ML-DFT (r2SCAN) gives Nb3UBr6 (R-3) an estimated VBM–CBM gap of 0.64 eV. ML-DFT (r2SCAN) predicts that In2IrLa6 (Amm2) has an estimated VBM–CBM gap of 0.00 eV. ML-DFT (r2SCAN) gives Ca3TaO6 (R-3) an estimated VBM–CBM gap of 0.00 eV. ML-DFT (r2SCAN) gives Ti3P2 (R-3m) an estimated VBM–CBM gap of 0.00 eV.